Approximate values from a learned model for known or invented materials (not calculations)

ML-DFT-r2SCAN gives the (10-10) surface of Ta3Fe7Ge6 [P-62m] a surface energy γ of 1.61 J/m^2.
ML-r2SCAN+rVV10 gives the (010) surface of C3H7N11O2 [Cc] a surface energy γ of 0.23 J/m^2.
ML-DFT-r2SCAN gives the (031) surface of OVNb [Imma] a surface energy γ of 1.94 J/m^2.
ML-r2SCAN+rVV10 gives the (11-2) surface of monoclinic Cu2SnS3 a surface energy γ of 0.60 J/m^2.